Surrogate-model predictions

## Pm-3m SrHg(110) on Pnma Cr3C2(100)
ML-estimated r2SCAN+rVV10 results
work of separation W_sep: 2.33 J m-2

## P3112 V6C5(0001) on Fm-3m GeTe(100)
ML-estimated r2SCAN+rVV10 results
remark: this method failed a lab check: work of separation
work of separation W_sep: 1.85 J m-2

## Fm-3m Co2FeSi(110) on P21/c MoO2(100)
ML-estimated r2SCAN+rVV10 results
work of separation W_sep: 2.02 J m-2

## AlSb(111)B [F-43m] covered by BaAl2O4(0001) [P6_322]
ML-estimated r2SCAN+rVV10 results
work of separation W_sep: 1.96 J m-2

## Y2C(0001) [R-3m] covered by ThN(100) [Fm-3m]
ML-estimated r2SCAN+rVV10 results
work of separation W_sep: 1.33 J m-2

## Ba2ZnO3(001) [C2/c] covered by CsCl(100) [Pm-3m]
ML-estimated r2SCAN+rVV10 results
work of separation W_sep: 0.56 J m-2

## P63/mmc Ti2AlC(0001) on I4/mmm Y2BiO2(001)
ML-estimated r2SCAN+rVV10 results
work of separation W_sep: 3.36 J m-2

## P-6m2 MoP(10-11) on Cmc21 Mg2PN3(100)
ML-estimated r2SCAN+rVV10 results
remark: this method failed a lab check: work of separation
work of separation W_sep: 1.23 J m-2

## Sb(0001) bonded to C40-structured NbSi2(0001)
ML-estimated r2SCAN+rVV10 results
remark: this method has passed no lab check, and failed one on pairs that react
work of separation W_sep: 1.22 J m-2

## CoF2(101) [P4_2/mnm] covered by Hf(0001) [P6_3/mmc]
ML-estimated r2SCAN+rVV10 results
remark: this method failed a lab check: work of separation
work of separation W_sep: 3.09 J m-2

## P21/m Ir4Si5(001) on Pm-3m YbIn(100)
ML-estimated r2SCAN+rVV10 results
work of separation W_sep: 2.73 J m-2

## PrHg(100) [Pm-3m] covered by Ir3Si(101) [I4/mcm]
ML-estimated r2SCAN+rVV10 results
work of separation W_sep: 4.08 J m-2

## BaMoO3(111) [Pm-3m] covered by Pt(111) [Fm-3m]
ML-estimated r2SCAN+rVV10 results
work of separation W_sep: 4.04 J m-2

## LaLuO3(001) [Pnma] covered by NbFeSb(110) [F-43m]
ML-estimated r2SCAN+rVV10 results
work of separation W_sep: 2.29 J m-2

## NbIr(101) [P4/mmm] covered by Ni2Si(001) [Pnma]
ML-estimated r2SCAN+rVV10 results
work of separation W_sep: 4.38 J m-2

## NdOCl(001) [P4/nmm] covered by MnPd(101) [P4/mmm]
ML-estimated r2SCAN+rVV10 results
remark: this method failed a lab check: work of separation
work of separation W_sep: 0.6 J m-2

## Fm-3m PaN(100) on Im-3m Na(100)
ML-estimated r2SCAN+rVV10 results
work of separation W_sep: 0.54 J m-2

## SiSe2(100) [Ibam] covered by WN(0001) [P-6m2]
ML-estimated r2SCAN+rVV10 results
remark: this method failed a lab check: work of separation
work of separation W_sep: 2.32 J m-2

## TaN(11-20) [P-62m] covered by PtAl(110) [P2_13]
ML-estimated r2SCAN+rVV10 results
work of separation W_sep: 2.02 J m-2

## Pd4Se(001) [P-42_1c] covered by NdHg(100) [Pm-3m]
ML-estimated r2SCAN+rVV10 results
work of separation W_sep: 4.1 J m-2

## MgI2(01-11) [P-3m1] covered by CuAu(110) [P4/mmm]
ML-estimated r2SCAN+rVV10 results
remark: this method failed a lab check: work of separation
work of separation W_sep: 0.64 J m-2

## Sb(0001) on YAlO3(010) (orthorhombic perovskite structure)
ML-estimated r2SCAN+rVV10 results
remark: this method failed a lab check: a work of adhesion's change between two substrates
work of separation W_sep: 0.89 J m-2

## BiSe2(100) [C2/m] covered by Xe(110) [Fm-3m]
ML-estimated r2SCAN+rVV10 results
work of separation W_sep: 0.19 J m-2

## P6/mmm YB2(10-11) on Cmcm Zr3AlN(010)
ML-estimated r2SCAN+rVV10 results
work of separation W_sep: 2.95 J m-2